Estimated by a model fitted to DFT

{"compound": "TiB (101) deposited on tetragonal PbTiO₃ (100)", "method": "estimated r2SCAN+rVV10", "remark": "this method failed a lab check: work of separation", "work of separation (WoS) [J/m2]": 3.3}
{"compound": "Pnma PtGe(001) on P42/mnm MgF2(100)", "method": "estimated r2SCAN+rVV10", "remark": "this method failed a lab check: work of separation", "work of separation (WoS) [J/m2]": 0.25}
{"compound": "Pd (110) deposited on monoclinic MoO₂ (100)", "method": "estimated r2SCAN+rVV10", "work of separation (WoS) [J/m2]": 1.88}
{"compound": "V₃B₄ (001) deposited on BaZrO₃ (100)", "method": "estimated r2SCAN+rVV10", "remark": "this method failed a lab check: work of separation", "work of separation (WoS) [J/m2]": 3.87}
{"compound": "MoB (001) deposited on FeAl₃Si₂ (100)", "method": "estimated r2SCAN+rVV10", "work of separation (WoS) [J/m2]": 3.1}
{"compound": "PtGe₂ (110) deposited on t-ZrO₂ (001)", "method": "estimated r2SCAN+rVV10", "remark": "this method failed a lab check: work of separation", "work of separation (WoS) [J/m2]": 0.55}
{"compound": "Ir₂P (100) deposited on Ti₃SiC₂ (0001)", "method": "estimated r2SCAN+rVV10", "work of separation (WoS) [J/m2]": 6.53}
{"compound": "Sn (100)/ZnTiO₃ (0001) (ilmenite type) interface", "method": "estimated r2SCAN+rVV10", "remark": "this method failed a lab check: a work of adhesion's change between two substrates", "interfacial cleavage energy [J/m2]": 0.62}
{"compound": "body-centered cubic W (100) deposited on Co₂Si (100)", "method": "estimated r2SCAN+rVV10", "work of separation (WoS) [J/m2]": 6.53}
{"compound": "Yb (100) deposited on ZrB₂ (112̄0)", "method": "estimated r2SCAN+rVV10", "work of separation (WoS) [J/m2]": 2.4}
{"compound": "CsPbCl₃ (100) deposited on FeS₂ (100)", "method": "estimated r2SCAN+rVV10", "work of separation (WoS) [J/m2]": 0.62}
{"compound": "Cmcm TlI(010) on P63mc BeO(10-10)", "method": "estimated r2SCAN+rVV10", "work of separation (WoS) [J/m2]": 0.46}
{"compound": "Te₂SO₇ (010) deposited on As₂Te₃ (100)", "method": "estimated r2SCAN+rVV10", "work of separation (WoS) [J/m2]": 0.12}
{"compound": "PtTe (0001) deposited on Ni₃Ge (110)", "method": "estimated r2SCAN+rVV10", "work of separation (WoS) [J/m2]": 2.26}
{"compound": "Cu₂SiS₃ (010) deposited on t-HfO₂ (100)", "method": "estimated r2SCAN+rVV10", "work of separation (WoS) [J/m2]": 1.64}
{"compound": "Ni (111)/Ta₂Si (112) (CuAl2 type) interface", "method": "estimated r2SCAN+rVV10", "remark": "this method has passed no lab check, and failed one on pairs that react", "interfacial cleavage energy [J/m2]": 4.67}
{"compound": "Nb₄N₅ (001) deposited on PtS (101)", "method": "estimated r2SCAN+rVV10", "remark": "this method failed a lab check: work of separation", "work of separation (WoS) [J/m2]": 1.72}
{"compound": "Fe₂B (001) deposited on CuSe₂ (010)", "method": "estimated r2SCAN+rVV10", "work of separation (WoS) [J/m2]": 2.58}
{"compound": "body-centered cubic W (100) deposited on HfGe₂ (001)", "method": "estimated r2SCAN+rVV10", "work of separation (WoS) [J/m2]": 4.59}
{"compound": "AgScSe₂ (101̄0) deposited on NaErS₂ (0001)", "method": "estimated r2SCAN+rVV10", "work of separation (WoS) [J/m2]": 0.47}
{"compound": "I4/mmm Sr2TiO4(001) on P21/m Bi2In4S9(100)", "method": "estimated r2SCAN+rVV10", "work of separation (WoS) [J/m2]": 0.52}
{"compound": "Mo₃Si (110) deposited on Si₂CN₄ (100)", "method": "estimated r2SCAN+rVV10", "remark": "this method failed a lab check: work of separation", "work of separation (WoS) [J/m2]": 2.41}
{"compound": "I4/mcm Cr5B3(112) on Cmcm Pd3S(110)", "method": "estimated r2SCAN+rVV10", "work of separation (WoS) [J/m2]": 3.99}
{"compound": "PaAs (100) deposited on MgAu (100)", "method": "estimated r2SCAN+rVV10", "work of separation (WoS) [J/m2]": 1.84}
{"compound": "MgAu (100) deposited on ZrMo₂ (100)", "method": "estimated r2SCAN+rVV10", "work of separation (WoS) [J/m2]": 3.2}
{"compound": "AlGa₃N₄ (010) [wurtzite (11-20)] deposited on TlF (100)", "method": "estimated r2SCAN+rVV10", "work of separation (WoS) [J/m2]": 0.59}
{"compound": "HfTe₂ (0001) deposited on NbP (001)", "method": "estimated r2SCAN+rVV10", "work of separation (WoS) [J/m2]": 1.83}
{"compound": "LaB₆ (111) deposited on ScAlN₂ (100) [wurtzite (11-20)]", "method": "estimated r2SCAN+rVV10", "remark": "this method failed a lab check: work of separation", "work of separation (WoS) [J/m2]": 1.97}
{"compound": "Nb₄N₅ (001) deposited on Sr₃SiO (100)", "method": "estimated r2SCAN+rVV10", "remark": "this method failed a lab check: work of separation", "work of separation (WoS) [J/m2]": 1.57}
{"compound": "LaRu₂ (100) deposited on BaSe₃ (001)", "method": "estimated r2SCAN+rVV10", "remark": "this method failed a lab check: work of separation", "work of separation (WoS) [J/m2]": 2.7}
{"compound": "I-42d CuInSe2(101) on P63/mmc MoS2(0001)", "method": "estimated r2SCAN+rVV10", "work of separation (WoS) [J/m2]": 0.23}
{"compound": "P42/mnm TaO2(100) on R-3m B13C2(0001)", "method": "estimated r2SCAN+rVV10", "work of separation (WoS) [J/m2]": 3.68}